Provenance: each value below was estimated by a machine-learned model emulating the named method, and none was calculated or measured. Some random noise has been added.

The ML-HSE06 number for the pair binding strength (energy by which the neutral pair lies below its separate neutral constituents) of rock-salt MgO with the Au interstitial sitting right next to the N_O substitutional defect is about 2.0 eV.
Modelling the 1NN complex of the Cl_i defect with Al occupying one Ge site in rutile GeO2 with ML-HSE06, one finds that the neutral binding energy (referenced to the two isolated neutral defects, positive if pairing is favoured) is 1.7 eV.
Next is the 1NN complex of the As-on-O substitution with one Sr atom in place of a host La atom in rhombohedral LaAlO3, where ML-HSE06 puts the association energy (energy released on pairing, with all species neutral) at 0.8 eV.
In ML-HSE06, the pair binding energy (neutral charge states, negative if unbound) associated with the first-neighbour pair formed by the V_Se defect and Li substituting for Zn in zinc-blende ZnSe is 2.89 eV.
With exchange and correlation described by ML-HSE06, the neutral-state binding energy for the 1NN complex of interstitial Ti with Zr substituting for Al in AlAs (F-43m) is 1.2 eV.
The complex binding energy (sum of the two neutral formation energies minus that of the neutral pair) that ML-HSE06 assigns to Sr occupying one Ge site with Hf at an interstitial site as its nearest neighbour in GeO2 (P42/mnm) is about 5.6 eV.
For the pair binding energy (neutral charge states, negative if unbound) for the N_O substitutional defect and a single Zr interstitial in adjacent positions in the SnO (P4/nmm) lattice, the ML-HSE06 value is 1.18 eV.
For bulk 2H-MoS2 containing the Hf_Mo substitutional defect and interstitial Co as nearest neighbours, the association energy (energy released on pairing, with all species neutral) at the ML-HSE06 level of theory is about 0.93 eV.
For the neutral-state binding energy of Ba occupying one Si site directly beside Mg at a site normally held by Si in SiO2, ML-HSE06 yields about 3.2 eV.
ML-HSE06 predicts the neutral-state binding energy for O at an interstitial site and the Sc_i defect in adjacent positions in the cuprite Cu2O lattice to be about 2.79 eV.
